Estimates, from a fitted model

# ML-estimated formation enthalpy per atom [eV/atom]; ML-estimated linear thermal expansion coefficient [10⁻⁶/K]
ScMoN₃ is -0.96 7.9
AlBeGe₃O₉Rb is -2.41 7.1
Tl(AgTe)₂ is -0.16 25
AgLi₉Te₅ is -1.06 26
Cs₂MoP₂SO₁₁ is -2.19 20
Ni₀.₉₃Te₀.₁S₀.₉ is -0.47 14
LiCdO₂ is -1.49 18
B₄C₃ is -0.19 5.0
AsCu is -0.02 16
Cu₃GeSe₅ is -0.23 11
cubic CsGaO₂ [No. 227] is -2.12 14
Rb₂NaCeBr₆ is -2.11 28
CsAuBr₄ is -0.88 38
SnMoO4 is -1.94 5.1
tetragonal scandium dioxide [No. 136] is -3.30 7.4
Co4.45Mo8.55 is 0.00 8
Zn₂I₂O₇ is -0.86 21
Li2Ni2CO5 is -1.73 16
Ir₀.₈₄Ru₀.₀₁₂Fe₀.₀₄₈Os₀.₁ is 0.00 6.7
NdTaTe₄ is -0.89 12
CaZr₂ is 0.01 11
rhombohedral VBiO₃ [No. 167] is -1.96 12
Ce₈Al₃ is -0.29 12
Hg2Al6 is -0.03 19
Pt₄O is -0.05 7.2
Ba₄Zn₃ is -0.17 20
Mg₄Ta₂S₉ is -1.38 14
P₂F₆ is -2.43 36
SnHgS2 is -0.37 19
SmN₂ is -1.06 11
Hf0.97Nb0.03C0.91 is -1.09 7.2
Sr2FSi is -1.79 19